Values estimated by a neural network for materials that may not exist

Compound	Symmetry	Method	Remark	Result
ZrB12 on ZnO(0001)	-	ML-r2SCAN	-	interfacial energy per unit area (γ_int) -1.26 J/m^2
GaAs0.875P0.125/GaAs0.8125P0.1875 on GaAs(001)	-	ML-HSE06+SOC	this method failed a lab check	conduction band offset ΔEc (positive if lower in GaAs0.875P0.125) 0.03 eV
Ra2TeF2	I4/mmm	ML-r²SCAN+rVV10	-	valence-band hole effective mass 0.96 mₑ
film of Cr(110) on GeO2(101) (rutile type)	-	ML-r²SCAN+rVV10	this method failed a lab check	ideal work of separation 3.24 J/m^2
Li10Mg4O9	P4_2/nmc	ML-r2SCAN	-	valence-band hole effective mass 5.3 mₑ
Tm3Rh3Ge	C2/m	ML-r2SCAN	-	bulk modulus B0 119 GPa
amorphous 52.1Ga2O3·34.7TiO2·13.2P2O5	-	ML-r2SCAN	a learned potential made the glass	zero-frequency dielectric constant 11.2
crystalline Zn3V electrode on HfO2, interfacial oxygen 4.5 nm⁻²	-	ML-r2SCAN	a learned potential made the glass; this method failed a lab check	effective work function (EWF) 4.45 eV